Machine-learning estimates, not calculations

Crystal, Space group, System, Method, Remark, Result
monoclinic HfO2, -, As at a site normally held by Hf and the B-on-Hf substitution side by side, ML-estimated HSE06, -, fixed-charge binding energy for As_Hf(+1) + B_Hf(0) → As_Hf–B_Hf(+1) 0.75 eV
beta-Ga2O3, -, Ti at a site normally held by Ga immediately neighbouring Ti occupying one Ga site, ML-HSE06, -, binding energy (Fermi level at the host's own trapped hole's level) -0.31 eV
silicon, -, Fe_i-Mn_i pair, ML-estimated HSE06, shallow levels aren't counted, +2/+1 transition level relative to the CBM (downward) 0.8 eV
α-quartz SiO2, P3221, complex of substitutional fluorine on the oxygen sublattice and interstitial copper, ML-predicted HSE06, -, binding energy of the complex formed via F_O(+1) + Cu_i(+1) → F_O–Cu_i(+2) -1.06 eV
A-La2O3, -, Nb on La's site next to interstitial Li, ML-estimated HSE06, shallow levels aren't counted, transition level above valence band (0/-1) 4.84 eV
wurtzite ZnO, P63mc, nearest-neighbour configuration of the F-on-O substitution and the Ti_Zn substitutional defect, ML-predicted HSE06, -, equilibrium binding energy at mid-gap -1.22 eV
bixbyite Y2O3, -, complex of a Sn_Y substitution and a H atom at an interstitial site, surrogate HSE06, -, E_B (neutral) 3.56 eV
ZrO2, P42/nmc, "interstitial Ru diffusion, tetragonal, charge +4", ML-predicted HSE06, -, energy barrier for diffusion (excluding formation) 2.74 eV
B1 MgO, -, S_O-Ti_Mg complex, surrogate HSE06, shallow levels aren't counted, ε(+1/0) above the valence band maximum 4.86 eV
BAs, F-43m, "Ru on interstitial sites [+1], zinc-blende", estimated r2SCAN, -, long-range migration barrier 1.85 eV
zinc-blende InP, -, Hf on In's site next to Y on In's site, estimated HSE06, -, "complex binding energy, Hf_In(+1) + Y_In(0) → Hf_In–Y_In(+1) 0.02 eV"
Ge-I, -, Cl interstitial beside Si on the Ge site, ML-predicted HSE06, -, binding energy of the pair in charge state +1 0.28 eV
3C-SiC, F-43m, Ag_C-O_i pair, ML-HSE06, -, binding energy for Ag_C(-1) + O_i(0) → Ag_C–O_i(-1) 1.18 eV
zinc-blende GaAs, F-43m, Mo at a site normally held by Ga next to the Cd_Ga substitutional defect, ML-predicted HSE06, -, binding energy (positive if they attract) (Fermi level at mid-gap) 0.35 eV
SnO2, -, "Pt_i in the +4 charge state, rutile", ML-estimated r2SCAN, -, energy barrier for diffusion (excluding formation) 1.76 eV
"Hf0.5Zr0.5O2 in hafnia's polar orthorhombic form, with Hf and Zr in alternate (001) planes", -, Si at a Hf site beside substitutional Re on the Zr sublattice, ML-estimated HSE06, -, pair binding energy at total charge 0 0.15 eV